# Neural-network predictions for possibly hypothetical materials

ML-r²SCAN run on Ba4Sr2Mg3O9 (P1), (100) slab finished: ionization energy = 3.5 eV